Estimates, from a fitted model

For each compound: ML-estimated hardness [GPa]; ML-estimated thermal conductivity k [W m⁻¹ K⁻¹]; ML-estimated highest phonon frequency [cm⁻¹]; ML-estimated bulk modulus K [GPa]
BiIn3O6 = 6.8 2.65 673 148
Co₁.₉₅Ni₀.₀₅MnGe = 7.3 30.4 283 198
ScRh₃B₀.₆C₀.₄ = 9 20.0 630 218
Ti0.15V0.85C = 34 26.1 740 279
Zn₀.₅₅Fe₀.₄₅Se = 1.8 4.30 250 55
RbEuLuS3 = 2.1 1.80 271 44.8
RbClCuS₃ = 1.2 0.83 469 20.3
Hf₀.₈Mn₀.₂As₁.₃₃ = 5.6 3.80 257 115